Estimates from a network trained on simulations for possibly hypothetical materials (not first-principles results):

monoclinic NaAsS2 (#15), As vacancy defect by ML-r2SCAN+rVV10 with HSE06 band edges (remark: further charges may be stable) → transition level above valence band (0/-1) 0.81 eV